# Approximate values from a learned model

According to ML-r²SCAN, CdZn₃O₄ [Pmn2₁, No. 31] (temperature: 300 K) has a median free path ℓ of the phonons that carry heat of 70 nm. At the ML-r²SCAN level, BaCaRu₂Ge₂ [P4mm, No. 99] shows a spectral position of the reflectivity minimum of 508 nm. At the ML-r2SCAN+rVV10 shifted to the HSE06 gap level, B₈H₉NS [P2₁/c, No. 14] shows a n∞ of 1.85. According to ML-r²SCAN, BaAu₃GaS₄ [P2₁/c, No. 14] has an electron density-of-states effective mass of 0.59 m0. At the ML-r²SCAN level, Zn₂CrAl [Fm3̄m, No. 225] shows a longitudinal sound velocity vL of 5.29 km s⁻¹. At the ML-r2SCAN and r2SCAN+rVV10 level, SnSbTeSeI [P321] shows a reflectance R (hν < Eg) of 0.330. At the ML-r²SCAN level, CaMgTiTe2S2 [P4/nmm] shows a vibrational contribution to the free energy at 100 K of 27.1 meV/atom. At the ML-r2SCAN+rVV10 level, Sr₄TeSe₂S (1 1 4) [P4̄m2, No. 115] (from the bulk band edges) shows a CBM depth below vacuum of 2.25 eV.